| Crystal | Symmetry | System | Theory | Lattice thermal conductivity [W/(m K)] |
|---|---|---|---|---|
| AlO6PtTa | P4_2nm, No. 102 | for T = 300 K | ML-DFT-r2SCAN | 17.2 |
| P2S6Sn | R3, No. 146 | for T = 300 K | ML-r²SCAN+rVV10 | 5.5 |
| AcBiSeO6 | P312 | at 300 K | ML-r²SCAN+U | 3.28 |
| BiF3 (bismuth(III) fluoride) | Cmcm, No. 63 | for T = 300 K | ML-DFT-r2SCAN | 1.85 |